Estimates, from a fitted model

# ML-estimated electrical resistivity [microhm-centimetres]; ML-estimated formation enthalpy [eV/at.]; ML-estimated highest phonon frequency ω_max [cm-1]; ML-estimated linear thermal expansion coefficient [10⁻⁶/K]
ScFe₄Ge₂, 213 -0.36 330 12.6
EuAuSi (Pnma), 130 -0.77 270 14.7
Rh₁.₀₂₆Ir₀.₀₅₄Ge, 121 -0.57 280 12.3
Yb5AlPb3, 93 -0.63 220 18.0
TaGa₂, 75 -0.21 270 10.1
TiHfAlC, 27.2 -0.76 630 7.6
HfZrInC, 26.1 -0.81 540 7.9
Sc₂InC MAX phase, 34.4 -0.72 520 10.0
AgGe₂, 31.8 0.10 230 16.9
NdPd3Si2, 67 -0.91 360 12.8
CoB₂ (P6/mmm), 34.6 -0.17 870 8.8
Ce₂.₇Y₀.₃InRb₀.₈₇, 182 -0.27 160 18.5
Co₅SiB₂, 67 -0.34 630 11.5
LaGa₅, 38.5 -0.43 240 16.3
LaCrAs₃, 142 -0.81 270 13.7
Yb3Co4Sn13 (Pm-3n), 65 -0.34 220 15.9
Eu₄ZnCr₂Sb₈, 238 -0.71 220 15.6
VNi₁₂, 22.8 -0.06 290 12.3
Cu₂HoNi₂C, 37.2 -0.26 620 11.3
Ta3Mo3N, 54 -0.48 590 6.3
TaPdGe₅, 72 -0.23 260 11.8
Al₂Rh, 19.8 -0.82 380 11.1
ScRh₂B₂N, 81 -0.84 960 7.5
TbNiC, 91 -0.51 780 8.8
LaZrSb, 132 -0.97 180 11.0
NdAl₄Ge₂H, 63 -0.38 790 13.6
RbKZr₃S₃, 61 -1.46 350 16.4
Sr₃LiGd, 62 -0.01 180 22.0
MnNi₂Se₄, 225 -0.44 260 15.1
La₀.₁₅Hf₂.₈₅Ge, 138 -0.54 230 8.5
CdSnS, 54 -0.45 270 14.0
VGeSi, 78 -0.27 400 11.0